To the reader: each result here is what a machine-learned model estimates the named functional would give, not a calculation or measurement. Some random noise has been added.

Surrogate DFT (r2SCAN) puts the segregation energy (final minus initial energy as the dopant leaves the semiconductor interior for the best interface site) for interstitial Li at the junction of a-Ba₀.₈La₀.₂O₁.₁ and Si(100) (remark: an idealized interface; a learned potential made the glass) at -0.39 eV.
The surrogate DFT (r2SCAN) value of the relaxed work of separation for Pb(001)/Y₂SiO₅(001) with Cl at 0.58 monolayer coverage between film and substrate (remark: not checked against measurements) is 0.8 J/m^2.
With surrogate r2SCAN+rVV10, the relaxed separation work (lower of the values for leaving the impurity on the film or on the substrate) for TaC(001) coated with CuAu(101), with S impurities at 1.0e15 cm⁻² at the boundary (remark: this method has passed no lab check, and failed one on pairs that react) is 1.47 J/m^2.
Result for one B atom in place of a host Si atom at the buried interface of La₅Si₃-covered SiGe(100) (remark: an idealized interface), surrogate DFT (r2SCAN) level, interface segregation energy (referenced to the dopant inside the semiconductor, negative if the best interface site attracts it): about -1.0 eV.
With exchange and correlation described by surrogate hybrid DFT (HSE06), the E_bind (neutral defects, positive if bound) for the As-Al pair (As(N)–Al(i)) in alpha-GaN is 0.4 eV.
Evaluating the relaxed work of separation (impurity left on the energetically preferred surface) for the Ga(010)/corundum-type Al₂O₃(011̄2) boundary decorated with 7.2 S atoms per square nanometre (remark: this method failed a lab check: a work of adhesion's change between two substrates) with surrogate r2SCAN+rVV10 gives 1.0 J/m^2.
With exchange and correlation described by surrogate hybrid DFT (HSE06), the binding energy Eb (neutral pair from neutral constituents, energy cost of separating the pair) for the vacancy-vacancy pair (V_{Ce}–V_{O}) in ceria (CeO2) (Fm-3m, #225) is 3.5 eV.
For a system consisting of a pair made of the O vacancy and an Au interstitial (V_O–Au_i) in magnesia, the surrogate hybrid DFT (HSE06) binding energy (positive if they attract) (between neutral defects) is 9.4 eV.
This section concerns the Cr(110)-on-rock salt-type TaN(001) interface carrying N at an areal density of 8.7 nm^-2 (remark: not checked against measurements), whose relaxed film-substrate work of separation in surrogate DFT (r2SCAN) is 3.16 J/m^2.
Checked the surrogate hybrid DFT (HSE06) binding energy of the complex (positive = bound) for neutral defects for Hf on Ti's site next to Pt on Ti's site in anatase TiO2 (I41/amd) and got 0.19 eV.
Turning to Ni on In's site next to interstitial Na in CuAu-I ordered InGaAs2 (P-4m2, an ordered alloy), the surrogate hybrid DFT (HSE06) binding energy Eb for neutral defects (energy released on pairing) amounts to 0.3 eV.
For a system consisting of the Ag(111)/TaN-terminated Ta₂N(112̄1) stack with a sheet density of 9.8e14 H atoms per cm² between the layers (remark: this method has passed no lab check, and failed one on pairs that react), the surrogate r2SCAN+rVV10 relaxed work of separation (impurity left on the energetically preferred surface) is 1.3 J/m^2.
